Output of a DFT surrogate for possibly hypothetical materials (not calculations):

Calculations on Cu2GeO4 (C2/m) with ML-PBEsol+U yield a static permittivity of 12. Calculations on monoclinic KRb2BiTe5P2S7 (#14) with ML-r2SCAN+rVV10 yield a shear modulus of 7 GPa. Calculations on Sn3As2P (I4/mmm) with ML-r2SCAN yield an estimated band gap of 0.0 eV. With ML-HSEsol, we obtain for monoclinic Sr2CdO2I2 (#12) (remark: without LO-TO splitting) a top optical phonon of 557 cm⁻¹.